Surrogate-model predictions for materials that may not exist (not calculations).

According to ML-r2SCAN, the interface between Y2C and N-terminated diamond (111) has an interface energy of 2.96 J/m².

According to ML-r2SCAN, the interface between Re and Ge (110) has an interface energy of 1.41 J/m².

According to ML-r2SCAN, the interface between TiSb and AlN (10-10) has an interface energy of 1.88 J/m².

According to ML-r2SCAN, the interface between Bi and InAlAs2 (001) has an interface energy of 0.61 J/m².

At the ML-r2SCAN level, the interface between Re and GaAs (100) shows an interface energy of 1.65 J/m².

According to ML-r2SCAN, the interface between TiNi and 6H-SiC (0001) has an interface energy of 1.15 J/m².

According to ML-r2SCAN, the interface between CaSi and ZnTe (110) has an interface energy of -0.92 J/m².

At the ML-r2SCAN level, the interface between Sc3Si5 and AlP (001) shows an interface energy of 0.38 J/m².

At the ML-r2SCAN level, the interface between Re and In2AsP (001) shows an interface energy of 1.12 J/m².

According to ML-r2SCAN, the interface between Zr2Cu and GaP (100) has an interface energy of -1.24 J/m².

According to ML-r2SCAN, Ag3Sb on c-BN(001) has an interface energy of 4.99 J/m².

According to ML-r2SCAN, V3Pt on Ga2AsP(110) has an interface energy of 0.92 J/m².

At the ML-r2SCAN level, WNi4 on Si(001), with segregated Mg shows an interface energy of -0.34 J/m².

According to ML-r2SCAN, V3Ir on InAs(001) has an interface energy of 1.20 J/m².

At the ML-r2SCAN level, Ti3Ir on BeTe(110) shows an interface energy of 0.44 J/m².

According to ML-r2SCAN, the interface between Nb3Sn and AlN (10-10) has an interface energy of 2.17 J/m².

According to ML-r2SCAN, the interface between TiSb2 and InAlAs2 (001) has an interface energy of 0.82 J/m².

According to ML-r2SCAN, the interface between C49-TiSi2 and β-Ga2O3 (010) has an interface energy of -0.02 J/m².

According to ML-r2SCAN, the interface between IrSn2 and CdZnTe2 (001) has an interface energy of 0.83 J/m².

According to ML-r2SCAN, the interface between MgAu and Si (110) has an interface energy of 0.94 J/m².

According to ML-r2SCAN, the interface between CaAu5 and β-Ga2O3 (001) has an interface energy of -0.04 J/m².

At the ML-r2SCAN level, the interface between Nb3Ga2 and AlAs (110) shows an interface energy of 1.23 J/m².

At the ML-r2SCAN level, the interface between ScNiSi and AlSb (001) shows an interface energy of 0.66 J/m².

According to ML-r2SCAN, the interface between NiSi and GaN (000-1) has an interface energy of 1.35 J/m².

According to ML-r2SCAN, LaGe on GaAs(110) has an interface energy of -0.54 J/m².

According to ML-r2SCAN, the interface between Cd and CdS (0001) has an interface energy of 0.27 J/m².

At the ML-r2SCAN level, the interface between Pt5Ga3 and ZnO (0001) shows an interface energy of 0.95 J/m².

At the ML-r2SCAN level, the interface between CaSi and F-terminated diamond (100) shows an interface energy of -3.50 J/m².

At the ML-r2SCAN level, the interface between WB2 and ZnO (0001) shows an interface energy of 0.17 J/m².

According to ML-r2SCAN, the interface between WNi4 and 4H-SiC (000-1) has an interface energy of 1.30 J/m².

At the ML-r2SCAN level, Sc5Sn3 on Si(110) shows an interface energy of 0.15 J/m².

According to ML-r2SCAN, the interface between Ti and Cd2SeTe (110) has an interface energy of -0.35 J/m².